Approximate values from a learned model for possibly hypothetical materials (not calculations):

SrIrY2 (Cmcm)
functional: ML-DFT (r2SCAN)
lowest plasmon energy: 10.7 eV

HfVAl6 (P4/mmm)
functional: ML-DFT (r2SCAN)
lowest plasmon energy: 17.0 eV